Compound; Space group; Case; Functional; Remark; Result
Y7CuS5; P321; -; ML-r²SCAN; -; mean atomic volume 22.7 Å³/atom
KAsO2; #57; -; ML-r2SCAN shifted to the HSE06 gap; -; η_max of an ideal 0.5 μm thick solar cell (direct transitions only) 0.0 %
Na2Bi5AuO11; #14; -; ML-HSE06; -; electronic dipole polarizability 39.8 Å³ per formula unit
SrMnFeAs2; #119; -; ML-r²SCAN; -; lowest Drude plasma frequency 0.36 eV
Cd11Ni9Al2O22(OH)2; C2/m; -; ML-r2SCAN+U; -; energy advantage of parallel spin alignment over the best alternative arrangement -6 meV per magnetic atom
Au15In; #221; -; ML-r²SCAN; probably metallic, and in good metals electrons carry most of the heat; minimum phonon thermal conductivity 0.404 W/(m K)
Er3AgMo3O11F6; I4/mmm; -; ML-r²SCAN; -; hole DOS effective mass 11.9 m₀
CaIn2O4; #227; H(i), under the most favorable growth conditions for the defect; ML-r2SCAN with HSE06 band edges; further charges may be stable; defect formation energy ΔH_D,q (q = -1, E_F = E_V) 5.86 eV
Au3Ru2Pt4; #12; -; ML-r²SCAN; -; worst-axis resistivity scaling figure of merit ρ_0 × λ 18.5 ×10⁻¹⁶ Ω m²
CuZn3Mn; #63; -; ML-r²SCAN; -; ε_2^inter(5 eV) 6.35
rhombohedral BaTiO3 (11-20) grown on cubic Cu3VSe4 (100), lattice match 3; -; -; ML-r2SCAN+rVV10; -; minimum interfacial distance 1.89 angstrom
C10H12N2O10Be2; #14; -; ML-r2SCAN+rVV10 shifted to the HSE06 gap; -; birefringence (λ = 589 nm) 0.32
MgMo2O4(AsO4)2; Cmm2; at 300 K; ML-r²SCAN; -; phonon thermal diffusivity 0.99 mm²/s
Ba2Pd6BAs; R-3m; -; ML-r²SCAN; -; worst-axis resistivity scaling figure of merit ρ_0 × λ 34.8 ×10⁻¹⁶ Ω m²
Y2Ag3Sn; Pmm2; -; ML-r²SCAN; -; λ_dip (reflectance) 447 nm
amorphous Si60Ni40 at 2.537 g/cm³; -; -; ML-r2SCAN+rVV10; "a learned potential made the glass; the potential biases the coordination"; ⟨CN⟩ 5.8